Learned estimates of DFT results for real and hypothetical materials (not calculations).

NaMgBi (Pbca, No. 61) by ML-r²SCAN+rVV10 => specific heat c_v at 298 K 0.282 J/g·K